Approximate values from a learned model.

Formula	Symmetry	Functional	Remark	Top optical phonon [cm⁻¹]
CuSb$_{2}$H$_{18}$C$_{21}$O$_{13}$	P2$_{1}$2$_{1}$2$_{1}$	ML-PBEsol+U	without LO-TO splitting	3493
B2 C2 Ca1	I4/mcm	ML-r²SCAN	without LO-TO splitting	1263
K2NaTlO3	P21/c	ML-r²SCAN	without LO-TO splitting	537
Cr3Bi2Te6	Fddd	ML-r²SCAN+rVV10	without LO-TO splitting	209
cesium cobalt chloride Cs$_{2}$CoCl$_{4}$	Pnma	ML-r²SCAN+U+rVV10	without LO-TO splitting	327
thallium zirconium chloride Tl$_{2}$ZrCl$_{6}$	Fm-3m	ML-r²SCAN+rVV10	without LO-TO splitting	332
praseodymium platinum oxide Pr$_{2}$PtO$_{4}$	Cmce	ML-r²SCANh	without LO-TO splitting	640
Ti-Sn compound TiSn$_{2}$	Cmcm	ML-r²SCAN	without LO-TO splitting	238
Ca2 Cu1 O8 P2	Pna2$_{1}$	ML-r²SCAN	without LO-TO splitting	1156
Na4RhO6	R-3c	ML-PBEsol+U	without LO-TO splitting	678
La3Ni8Rh	R-3m	ML-r²SCAN	without LO-TO splitting	276
Br5 P1	Pbcm	ML-r²SCAN+rVV10	without LO-TO splitting	481
Ba3MgSi2O8	P-3m1	ML-r²SCAN	without LO-TO splitting	983
rubidium magnesium chloride Rb$_{6}$MgCl$_{8}$	Fm-3m	ML-r²SCAN+U	without LO-TO splitting	257
Ba7 Cl4 Co1 O21 V6	P-1	ML-r²SCAN+U	without LO-TO splitting	951
calcium manganese beryllium phosphide CaMnBeP$_{2}$	P2$_{1}$/c	ML-r²SCAN	without LO-TO splitting	501
Ca2 F13 I3	P-1	ML-PBE0	without LO-TO splitting	598
Ag1 Co1 O6 Sm1 W1	P2$_{1}$	ML-r²SCAN+U	without LO-TO splitting	830
Cd6 Hg1 Mg2 S3 Te6	Cmc2$_{1}$	ML-r²SCAN+rVV10	without LO-TO splitting	326
N1 O5 Sb1 Sr1	Pbam	ML-r²SCAN+U	without LO-TO splitting	1310
cobalt lutetium sulfide CoLu$_{2}$S$_{4}$	I-42m	ML-r²SCAN	without LO-TO splitting	343
Al10 C1 O20 Sr3	I-4m2	ML-r²SCAN	without LO-TO splitting	1231
Ac1 Gd1 O5 Se2 Sn1 Ti1	P-1	ML-r²SCAN	without LO-TO splitting	736
iron vanadium sulfide FeV$_{2}$S$_{6}$	C2/m	ML-r²SCAN+rVV10	without LO-TO splitting	425